Estimated by a model fitted to DFT

{"formula": "hexagonal Zr(0001) grown on hexagonal Ti(10-11)", "xc": "ML-r2SCAN+rVV10", "work of separation [J/m²]": 3.9}
{"formula": "L12 ScRh3(111) grown on PbFCl-type NdSF(001)", "xc": "ML-r2SCAN+rVV10", "remark": "this method failed a lab check: work of separation", "work of separation [J/m²]": 2}
{"formula": "hexagonal ZrNi3(10-10) grown on tetragonal La2O2Te(102)", "xc": "ML-r2SCAN+rVV10", "remark": "this method failed a lab check: work of separation", "work of separation [J/m²]": 1.7}
{"formula": "β-Ta2N(10-10) grown on pyroxene-type BiGaO3(001)", "xc": "ML-r2SCAN+rVV10", "remark": "this method failed a lab check: work of separation", "work of separation [J/m²]": 2.6}
{"formula": "tetragonal InGaAs2(100) [zincblende (110)] grown on hexagonal GdInO3(10-10)", "xc": "ML-r2SCAN+rVV10", "work of separation [J/m²]": 0.9}
{"formula": "hexagonal PtSb(10-11) grown on hexagonal HfB2(10-11)", "xc": "ML-r2SCAN+rVV10", "work of separation [J/m²]": 2.9}
{"formula": "Co2Si-type Ni2Ge(001) grown on hexagonal WB2(0001)", "xc": "ML-r2SCAN+rVV10", "work of separation [J/m²]": 5}
{"formula": "hexagonal SrPd5(10-10) grown on cubic LiBr(100)", "xc": "ML-r2SCAN+rVV10", "remark": "this method failed a lab check: work of separation", "work of separation [J/m²]": 0.6}
{"formula": "2H delafossite AgAlO2(10-10) grown on tetragonal Ba2CaWO6(001)", "xc": "ML-r2SCAN+rVV10", "work of separation [J/m²]": 0.7}
{"formula": "cubic Fe3O4(110) grown on monoclinic Nb2Se3(10-1)", "xc": "ML-r2SCAN+rVV10", "work of separation [J/m²]": 0.8}
{"formula": "cubic ZrMo2(100) grown on hexagonal BeO(10-10)", "xc": "ML-r2SCAN+rVV10", "remark": "this method failed a lab check: work of separation", "work of separation [J/m²]": 1.3}
{"formula": "hexagonal Tc(0001) grown on CaF2-type NiSi2(110)", "xc": "ML-r2SCAN+rVV10", "work of separation [J/m²]": 4.1}
{"formula": "YPO4(100) covered by Co(0001)", "xc": "ML-r2SCAN+rVV10", "remark": "this method failed a lab check: a work of adhesion's change between two substrates", "work of separation [J/m²]": 0.8}
{"formula": "P63/mmc MnAs(10-10) on R-3m Cs2O(10-14)", "xc": "ML-r2SCAN+rVV10", "remark": "this method failed a lab check: work of separation", "work of separation [J/m²]": 0.6}
{"formula": "cubic YbHg(110) grown on wolframite-type InNbO4(110)", "xc": "ML-r2SCAN+rVV10", "remark": "this method failed a lab check: work of separation", "work of separation [J/m²]": 2.7}
{"formula": "P-3m1 TiTe2(0001) on R-3 ZnPdF6(12-32)", "xc": "ML-r2SCAN+rVV10", "remark": "this method failed a lab check: work of separation", "work of separation [J/m²]": 0.5}
{"formula": "P4/nmm HfSiS(001) on Fm-3m Co(111)", "xc": "ML-r2SCAN+rVV10", "work of separation [J/m²]": 1.9}
{"formula": "monoclinic Al2O3(100) grown on cubic LiCl(100)", "xc": "ML-r2SCAN+rVV10", "work of separation [J/m²]": 0.3}
{"formula": "hexagonal MnBi(10-10) grown on inverse perovskite Ti3InN(100)", "xc": "ML-r2SCAN+rVV10", "work of separation [J/m²]": 1.9}
{"formula": "tetragonal Cr5B3(101) grown on L12 NbRh3(110)", "xc": "ML-r2SCAN+rVV10", "work of separation [J/m²]": 5.2}
{"formula": "Ta-ended tungsten carbide-type TaN(10−11) covered by Pt(111)", "xc": "ML-r2SCAN+rVV10", "remark": "this method has passed no lab check, and failed one on pairs that react", "work of separation [J/m²]": 5.3}
{"formula": "Fm-3m Ir(100) on C2/m TaAs2(10-1)", "xc": "ML-r2SCAN+rVV10", "work of separation [J/m²]": 3.6}
{"formula": "orthorhombic MoP2(111) grown on Cu3Au-type HfIr3(100)", "xc": "ML-r2SCAN+rVV10", "work of separation [J/m²]": 4.4}
{"formula": "Pnma HfSi(001) on Fm-3m Na2O(111)", "xc": "ML-r2SCAN+rVV10", "remark": "this method failed a lab check: work of separation", "work of separation [J/m²]": 1.8}
{"formula": "BaO-ended BaSnO3(001) covered by Zn(0001)", "xc": "ML-r2SCAN+rVV10", "remark": "this method failed a lab check: a work of adhesion's change between two substrates", "work of separation [J/m²]": 0.9}
{"formula": "P63/mmc Zr(10-11) on Pnma PbBr2(001)", "xc": "ML-r2SCAN+rVV10", "remark": "this method failed a lab check: work of separation", "work of separation [J/m²]": 2.2}
{"formula": "Fm-3m ScS(100) on Pm-3n W(110)", "xc": "ML-r2SCAN+rVV10", "work of separation [J/m²]": 2.4}
{"formula": "β-DyH2(111) grown on cubic GaN(111)A", "xc": "ML-r2SCAN+rVV10", "remark": "this method failed a lab check: work of separation", "work of separation [J/m²]": 2.5}
{"formula": "oP10-CrB4(001) grown on trigonal SiO2(10-10)", "xc": "ML-r2SCAN+rVV10", "remark": "this method failed a lab check: work of separation", "work of separation [J/m²]": 3}
{"formula": "V2O5(001) covered by Al(001)", "xc": "ML-r2SCAN+rVV10", "remark": "this method failed a lab check: a work of adhesion's change between two substrates", "work of separation [J/m²]": 2.2}
{"formula": "monoclinic Nb2Se3(10-1) grown on CaFe2O4-type SrY2O4(001)", "xc": "ML-r2SCAN+rVV10", "remark": "this method failed a lab check: work of separation", "work of separation [J/m²]": 1.5}
{"formula": "I4/mmm Gd2BiO2(103) on I4/m Hf5Te4(110)", "xc": "ML-r2SCAN+rVV10", "work of separation [J/m²]": 1.1}